Calculated results with some random noise added

formula & space group & system & method & remark & result \\
\hline
BAs & F-43m & Mn migration by the interstitial mechanism, zinc-blende, charge 0, unpaired electrons: 3 & approximate DFT-r2SCAN & - & migration barrier (in all three dimensions) 2.02 eV \\
α-quartz germania & - & diffusion of the Cl_O-Va_O complex, q = +1 & approximate DFT-r2SCAN & - & migration barrier (along [0 0 1]) 4.04 eV \\
bixbyite indium(III) oxide & - & diffusion of interstitial Mn, q = +3, unpaired electrons: 4 & approximate DFT-HSE06 & r2SCAN's barrier changed by +0.40 eV from the smaller supercell to the larger, so it may not be converged in the cell's size & migration barrier (in all three dimensions) 0.73 eV \\
θ-aluminum oxide & - & diffusion of interstitial Co, q = 0, unpaired electrons: 1 & approximate DFT-r2SCAN & - & migration barrier (along [0 1 0]) 0.14 eV \\
ordered ferroelectric Hf0.5Zr0.5O2 & - & diffusion of interstitial Cu, q = +1 & approximate DFT-HSE06 & - & migration barrier (along [1 0 0]) 1.09 eV \\
Si & Fd-3m & Cu migration by the interstitial mechanism, diamond-cubic, charge +1 & approximate DFT-r2SCAN & - & migration barrier (in all three dimensions) 0.05 eV \\
zincblende boron nitride & - & diffusion of interstitial Au, q = -1 & approximate DFT-r2SCAN & - & migration barrier (in all three dimensions) 4.78 eV \\
Co & P63/mmc & Mo migration by the vacancy mechanism, hcp, on Co's site, paired with a vacancy of Co & approximate DFT-r2SCAN & - & migration barrier (in all three dimensions) 1.06 eV \\
hexagonal lanthana & - & diffusion of interstitial H, q = +1 & approximate DFT-HSE06 & - & migration barrier (within the (0 0 1) plane) 1.63 eV \\
SiC & P63mc & La migration by the interstitial mechanism, 4H, charge +3 & approximate DFT-HSE06 & - & migration barrier (within the (0 0 1) plane) 2.55 eV \\
β-gallium(III) oxide & - & diffusion of interstitial Sn, q = +4 & approximate DFT-r2SCAN & r2SCAN's barrier changed by +0.36 eV from the smaller supercell to the larger, so it may not be converged in the cell's size; In r2SCAN a form with the displaced host atom further from the guest, or the host further rearranged, lies up to 0.5 eV below the lowest compact form & migration barrier (along [0 0 1]) 1.12 eV \\
HfO2 & Pca21 & K migration by the interstitial mechanism, polar orthorhombic, charge +1 & approximate DFT-r2SCAN & - & migration barrier (along [1 0 0]) 1.12 eV \\